Properties predicted by machine learning for materials that may not exist

[ML-r2SCAN] aluminum zirconium ruthenium telluride Al₃Zr₃RuTe₂ (P6̄2m, #189): CIE 1976 lightness = 76
[ML-r2SCAN] Th7UO10 (P-31m): electronic density of states at the Fermi level N(EF) = 0.34 per eV per atom
[ML-r2SCAN] Ta₃Ti₅Be₂Zn₃W₂ (C2/m, #12): cohesion energy = 5.1 eV per atom
[ML-r2SCAN] intermetallic LaPtCu (P6̄m2, #187): width of the hyperbolic frequency range = 0.00 eV